ML-r2SCAN predicts that the (010) surface of RbCaY3GeS4 (Cm) has an ionisation energy of 3.39 eV.
ML-r2SCAN predicts that Ru3Si (Pmma) has a shear elastic modulus of 146 GPa.
ML-r²SCAN+rVV10 with HSE06 band edges predicts that tetragonal BaMoO4 (101) with a cubic SrHg (100) overlayer (remark: this method failed a lab check) has a φBn of 0.32 eV.
ML-r²SCAN+U predicts that NiAs2O4 (Imma, No. 74) has a shear elastic modulus of 35.8 GPa.
ML-PBEsol + SOC predicts that ZrSn2 (Fddd, No. 70) has an electrical resistivity at 300 K of 16.3 μΩ·cm.
ML-r²SCAN+rVV10 with HSE06 band edges predicts that α-GaGeTe (0001) with a rock-salt PaN (111) overlayer (remark: this method failed a lab check) has a φBn of 0.54 eV.
ML-r2SCAN predicts that Mo2Rh4Pt3 (C2/m) has a Drude plasma frequency of 4.01 eV.
ML-HSE06 gives HfSn2O6 (C2/c) a predicted energy band gap of 4.00 eV.
ML-HSE06 gives C12H12N2O8S (P-1, No. 2) a predicted energy band gap of 3.56 eV.
ML-r2SCAN predicts that CaY2Si3O10 (P-1, No. 2) has a hole effective mass of 8.4 mₑ.
ML-r2SCAN predicts that Ti5RuIr4 (P4/mmm) has a predicted energy band gap of 0.00 eV.
ML-HSE06 predicts that a substitutional C impurity at the P site (C_P) in ZnSiP2 (zinc silicon phosphide) (I-42d, No. 122) (remark: further charges may be stable) has an acceptor ionization energy (0/-1) of 0.05 eV.
ML-HSE06 gives BaLa3CoPt12 (P-3m1, No. 164) a predicted energy band gap of 0.00 eV.
ML-r²SCAN+rVV10 predicts that amorphous (SnO2)0.425(MgO)0.425(In2O3)0.109(Ga2O3)0.04 (remark: a learned potential made the glass) has a formation energy of -2.13 eV/atom.
ML-HSE06 gives RbNaCuSbS4 (I-42m, No. 121) a predicted energy band gap of 2.37 eV.
ML-r2SCAN gives Ca2CdGe2O7 (P-421m, No. 113) an effective mass of electrons of 0.42 mₑ.
ML-HSE06 gives Pb2TiO3(RuO3) (R3, No. 146) an optical permittivity ε_opt of 7.88.
ML-DD-RSH-CAM gives a substitutional I impurity at the Se site (I_Se) in Nb2Se9 (P-1, No. 2) (remark: further charges may be stable) an acceptor ionization energy (0/-1) of 0.72 eV.
ML-r2SCAN predicts that BaTiOCl4 (Pbcm, No. 57) (at 300 K) has a lattice contribution to thermal conductivity in the isotopically pure limit of 1.10 W/mK.
ML-r²SCAN+rVV10 gives amorphous (SiO2)0.75(B2O3)0.2(P2O5)0.05 (remark: a learned potential made the glass) a dens. of 2.12 g/cm^3.
ML-r²SCAN+rVV10 gives C14H13N2O6Ta (P-1, No. 2) a hole effective mass of 9.4 mₑ.
ML-PBEsol predicts that Rh5Sc (C2/m, No. 12) has a shear elastic modulus of 115 GPa.
ML-r2SCAN predicts that Zn3IrRh3O9 (Imm2, No. 44) has a bulk modulus B0 of 196 GPa.
ML-HSE06 predicts that amorphous Mg51Sb49 oxynitride with 11% N (remark: a learned potential made the glass) has a predicted Eg (with band tails) of 3.33 eV.
an ML model of the study of adsorption in HSE06+D4 (starting from r²SCAN's structures) gives Ti8Ni3Ru(001) surface (P4/mmm, No. 123) an E_ads(O) from HSE06+D4 of -3.31 eV.
ML-r2SCAN gives crystalline Hf3V/HfO2, with 7 interfacial O atoms per nm² (remark: a learned potential made the glass) a W_sep (unrelaxed) of 3.06 J m-2.
ML-r²SCAN+rVV10 with HSE06 band edges predicts that P41212 Ti5Si4(001) on P42/mnm GeO2(100) (remark: this method failed a lab check) has a φBn of -0.05 eV.
ML-r2SCAN predicts that Ba and Ni on each other's sites in BaNi2MgSi2O8 (P-3m1) (charge: 0) has a site-exchange energy for two neighboring atoms of 5.59 eV.
ML-r²SCAN+rVV10 with HSE06 band edges predicts that the cubic SnTe (100)/cubic ZrO2 (110) interface, lattice match 2 has a hole barrier from SnTe into ZrO2 of 3.85 eV.
ML-r²SCAN+rVV10 predicts that a neutral vacant S site (Va_S) in As2TeS5 (Cmcm, No. 63) (S-rich) has a ΔEf of 0.24 eV.
ML-r²SCAN+D3 gives amorphous Ga4Ge8Se70S18 (at.%) (remark: a learned potential made the glass) a predicted bandgap without tail states of 1.65 eV.
ML-r2SCAN predicts that Hf6MnSi2 (P-62m, No. 189) has a bulk modulus B0 of 127 GPa.